These calculated values have been blurred a little, so none is exact

Within approximate DFT-HSE06, the Hf–Mg complex (Hf_Si–Mg_Si) in α-quartz SiO₂ (P3₂21, no. 154) is found to have a pairing energy (positive if bound) for (Hf_Si–Mg_Si)⁻¹ from Hf_Si⁰ + Mg_Si⁻¹ of 0.14 eV. N on O's site next to Si on Ga's site in InGaZnO4 (P2/m) (an ordered alloy) was studied in approximate DFT-HSE06, where its pairing energy (positive if bound) for neutral pair from neutral constituents equals 1.72 eV. Within approximate DFT-HSE06, La on Zr's site next to Ta on Hf's site in HfZrO4 (Pc) (an ordered alloy) (remark: the host may rearrange around La_Zr–Ta_Hf(+2); the host may rearrange around La_Zr(+1)) is found to have a pairing energy (positive if bound) for (La_Zr–Ta_Hf)⁺² from La_Zr⁺¹ + Ta_Hf⁺¹ of -0.32 eV. Within approximate DFT-HSE06, Ga on Si's site next to vanadium (V, which isn't a vacancy) on Si's site in 4H-SiC (P63mc) is found to have a pairing energy (positive if bound) for (Ga_Si–vanadium_Si)⁻² from Ga_Si⁻¹ + vanadium_Si⁻¹ of -0.68 eV. Within approximate DFT-HSE06, the B–F complex (B_Si–Fᵢ) in diamond cubic Si (Fd3̄m, no. 227) is found to have a pairing energy (positive if bound) for neutral pair from neutral constituents of 1.34 eV. As on Ge's site next to interstitial H in rutile GeO2 (P42/mnm) was studied in approximate DFT-HSE06, where its pairing energy (positive if bound) for (As_Ge–Hᵢ)⁰ from As_Ge⁻¹ + Hᵢ⁺¹ equals 0.84 eV. Within approximate DFT-HSE06, Al on Hf's site next to Al on Hf's site in monoclinic HfO2 (P21/c) (remark: the host may rearrange around Al_Hf–Al_Hf(+2); a lower state of Al_Hf–Al_Hf(+2) may be missing; the host may rearrange around Al_Hf(+1)) is found to have a pairing energy (positive if bound) for (Al_Hf–Al_Hf)⁺² from Al_Hf⁺¹ + Al_Hf⁺¹ of 2.16 eV. Within approximate DFT-HSE06, the Cd–Zn complex (Cd_Ga–Zn_Ga) in 3C-GaP is found to have a pairing energy (positive if bound) for (Cd_Ga–Zn_Ga)⁻¹ from Cd_Ga⁻¹ + Zn_Ga⁻¹ + h⁺ of 0.16 eV.